# Surrogate-model predictions

non-crystalline Te-Ge-Se (30 at.% Ge and 6 at.% Se, balance Te) / an ML model of a learned potential / density 5.21 g/cm³